Calculated results with some random noise added

- wurtzite GaN, fluorine-fluorine pair (F(N)–Fᵢ): approximate HSE06 (remark: F_i can rearrange into a lower defect) pair binding energy for neutral defects (isolated defects minus complex) 4.55 eV
- wurtzite ZnO (P6₃mc), vacancy-mediated beryllium diffusion on the zinc sublattice, doubly negative: approximate HSE06 3D migration energy barrier E_m 1.62 eV
- 4H-SiC (P6₃mc), nitrogen-sulfur pair (N(C)–S(C)): approximate HSE06 charge-state transition level (+2/+1) referenced to the VBM 1.53 eV
- 2H-MoS₂, nitrogen-selenium pair (N(S)–Se(S)): approximate HSE06 pair binding energy for neutral defects (isolated defects minus complex) 0.09 eV